# Neural-network predictions (not first-principles results)

[ML-r2SCAN+rVV10] Y₃Sc₂Ag₂₅S₂₀ in P2₁/c, #14, for T = 300 K: median group speed of heat-conducting phonon modes = 1.3 km/s
[ML-r2SCAN+rVV10] CsRb₈Lu₇S₁₅ in P4̄n2, #118, for T = 300 K: median group speed of heat-conducting phonon modes = 1.8 km/s
[ML-r2SCAN+rVV10] WHf3Se4S4 in P3m1, at 300 K: median group speed of heat-conducting phonon modes = 2.4 km/s
[ML-r2SCAN+U] SrCaNi(PO₄)₂ in P1̄, #2, for T = 300 K: median group speed of heat-conducting phonon modes = 3.1 km/s